Surrogate-model predictions

## Nb₃Te(100) [Pm3̄n] on a RuAl(100) [Pm3̄m] substrate
ML-predicted r²SCAN+rVV10 results
work of separation: 5.2 J m⁻²

## Pb(110) [Fm3̄m] on a ZnGa₂O₄(110) [Fd3̄m] substrate
ML-predicted r²SCAN+rVV10 results
remark: this method failed a lab check: work of separation
work of separation: 0.9 J m⁻²

## Ti₅Te₄(110) [I4/m] on a V₃B₄(001) [Immm] substrate
ML-predicted r²SCAN+rVV10 results
work of separation: 2.4 J m⁻²

## K(110) [Im3̄m] on an YAlO₃(001) [Pnma] substrate
ML-predicted r²SCAN+rVV10 results
remark: this method failed a lab check: work of separation
work of separation: 0.5 J m⁻²

## P63/mmc Lu(10-10) on P212121 BaSiO3(001)
ML-predicted r²SCAN+rVV10 results
remark: this method failed a lab check: work of separation
work of separation: 1.4 J m⁻²

## NbAs(001) [I4₁md] on a TiSb₂(101) [I4/mcm] substrate
ML-predicted r²SCAN+rVV10 results
work of separation: 3.4 J m⁻²

## Pnma LaYO3(001) on P4/nmm LaSF(001)
ML-predicted r²SCAN+rVV10 results
work of separation: 0.8 J m⁻²

## B₁₃C₂(0001) [R3̄m] on a ZrRh₃(111) [Pm3̄m] substrate
ML-predicted r²SCAN+rVV10 results
work of separation: 5.6 J m⁻²

## Ti₅Al₂C₃(0001) [R3̄m] on a ThTe(110) [Pm3̄m] substrate
ML-predicted r²SCAN+rVV10 results
work of separation: 2.6 J m⁻²

## CoAl(110) on top of Ta₃N₅(011)
ML-predicted r²SCAN+rVV10 results
remark: this method failed its lab check
work of separation: 1.6 J m⁻²

## CuAl₂(211) [I4/mcm] on a KLaO₂(0001) [R3̄m] substrate
ML-predicted r²SCAN+rVV10 results
remark: this method failed a lab check: work of separation
work of separation: 0.5 J m⁻²

## Fe(110) on top of VN(001)
ML-predicted r²SCAN+rVV10 results
remark: this method has passed no lab check, and failed one on pairs that react
work of separation: 3.2 J m⁻²

## CoSi(100) [P2₁3] on a LaBi(100) [Fm3̄m] substrate
ML-predicted r²SCAN+rVV10 results
work of separation: 1.7 J m⁻²

## Bi(011̄2) [R3̄m] on a PrMg₂(110) [Fd3̄m] substrate
ML-predicted r²SCAN+rVV10 results
work of separation: 1.7 J m⁻²

## TlSe(211) [I4/mcm] on a Ga₂O₃(100) [C2/m] substrate
ML-predicted r²SCAN+rVV10 results
work of separation: 0.4 J m⁻²

## Fm-3m Al(110) on Pnma Sb2Se3(100)
ML-predicted r²SCAN+rVV10 results
remark: this method failed a lab check: work of separation
work of separation: 0.7 J m⁻²

## P-6m2 WC(10-10) on Pm-3m ErMg(110)
ML-predicted r²SCAN+rVV10 results
work of separation: 3.8 J m⁻²

## Os(0001) on MoB2(10−14) (rhombohedral MoB2 structure)
ML-predicted r²SCAN+rVV10 results
remark: this method has passed no lab check, and failed one on pairs that react
work of separation: 4.4 J m⁻²

## P42/mnm TaO2(110) on Fm-3m Ag(100)
ML-predicted r²SCAN+rVV10 results
work of separation: 1.1 J m⁻²

## Co₂FeAl(111) [Fm3̄m] on a Hf₂S(0001) [P6₃/mmc] substrate
ML-predicted r²SCAN+rVV10 results
work of separation: 4.6 J m⁻²

## Rb₂Se(110) [Fm3̄m] on a Si₃Ge(112) [P4̄m2] [diamond structure (110)] substrate
ML-predicted r²SCAN+rVV10 results
work of separation: 0.9 J m⁻²

## BeSe(110) [F4̄3m] on an YBO₃(100) [Cmcm] substrate
ML-predicted r²SCAN+rVV10 results
work of separation: 1.1 J m⁻²

## TbZn(111) [Pm3̄m] on a CoGa₃(111) [P4₂/mnm] substrate
ML-predicted r²SCAN+rVV10 results
work of separation: 2.9 J m⁻²

## Ta₂Ni(101) [I4/mcm] on a Cr₃C(001) [Pnma] substrate
ML-predicted r²SCAN+rVV10 results
work of separation: 5.6 J m⁻²